A fitted model's guesses for known or invented materials (not first-principles results).

WMgInLiN4 [Pna21] by ML-DD-r²SCANH with spin-orbit coupling -> excess of the least direct gap over the band gap by DD-r2SCANH 0.190 eV
MgNiZn2Se4 [I-42m] by ML-DD-r²SCANH with spin-orbit coupling -> excess of the least direct gap over the band gap by DD-r2SCANH 0.062 eV
NbNa7O6 [P1] by ML-DD-r²SCANH with spin-orbit coupling -> excess of the least direct gap over the band gap by DD-r2SCANH 0.029 eV
GaCdAgTe3 [Cm] by ML-DD-r²SCANH with spin-orbit coupling -> excess of the least direct gap over the band gap by DD-r2SCANH 0.000 eV
K2TeO4 [Pbcn] by ML-DD-r²SCANH with spin-orbit coupling -> excess of the least direct gap over the band gap by DD-r2SCANH 0.008 eV
Sn3Ba2O8 [C2/m] by ML-DD-r²SCANH with spin-orbit coupling -> excess of the least direct gap over the band gap by DD-r2SCANH 0.361 eV
Ga2BaO4 [Cc] by ML-DD-r²SCANH with spin-orbit coupling -> excess of the least direct gap over the band gap by DD-r2SCANH 0.013 eV
La2O6S [I-42m] by ML-DD-r²SCANH with spin-orbit coupling -> excess of the least direct gap over the band gap by DD-r2SCANH 0.044 eV
WMgLuNaN4 [Pna21] by ML-DD-r²SCANH with spin-orbit coupling -> excess of the least direct gap over the band gap by DD-r2SCANH 0.184 eV
CdZnTeS [P-1] by ML-DD-r²SCANH with spin-orbit coupling -> excess of the least direct gap over the band gap by DD-r2SCANH 0.004 eV
WLiMgS4 [I222] by ML-DD-r²SCANH with spin-orbit coupling -> excess of the least direct gap over the band gap by DD-r2SCANH 0.101 eV
Ga2CdO4 [Fd-3m] by ML-DD-r²SCANH with spin-orbit coupling -> excess of the least direct gap over the band gap by DD-r2SCANH 0.065 eV
ErSbO3 [P21/c] by ML-DD-r²SCANH with spin-orbit coupling (remark: 4f levels left out) -> excess of the least direct gap over the band gap by DD-r2SCANH 0.198 eV
SnGa6C9N20 [P3m1] by ML-DD-r²SCANH with spin-orbit coupling -> excess of the least direct gap over the band gap by DD-r2SCANH 0.065 eV
ZnP2Se3S3 [R3] by ML-DD-r²SCANH with spin-orbit coupling -> excess of the least direct gap over the band gap by DD-r2SCANH 0.152 eV
Ga2BeGeAs4 [P3] by ML-DD-r²SCANH with spin-orbit coupling -> excess of the least direct gap over the band gap by DD-r2SCANH 0.087 eV